Surrogate-model predictions for known or invented materials (not calculations)

| Compound | Symmetry | Case | Theory | Isotopically pure lattice thermal conductivity [W/(m K)] |
|---|---|---|---|---|
| Li2LaInSe4 | P-1 | at 300 K | ML-r²SCAN+rVV10 | 1.20 |